Predictions of a model fitted to DFT for possibly hypothetical materials (not simulated directly).

ML-r2SCAN+rVV10 gives non-crystalline Si26.3Ca16.1O35.1N22.4 (remark: a learned potential made the glass) a modulus of elasticity in tension of 106 GPa.